Output of a DFT surrogate for possibly hypothetical materials (not simulated directly)

When Cs7KY8Sn2C14O48 (C2/c) is calculated with ML-r2SCAN meta-GGA, the electron effective mass is 2.22 m_e.
When melt-quenched amorphous Si17.5La14.2Sc4.7O63.5 is calculated with ML-r2SCAN meta-GGA (remark: a learned potential made the glass), the form. energy is -3.38 eV/atom.